| Compound | Theory | Remark | Work of separation W_sep [J/m2] |
|---|---|---|---|
| Ir(111)–V₂C(111) interface | ML-r2SCAN+rVV10 | this method failed a lab check | 4.52 |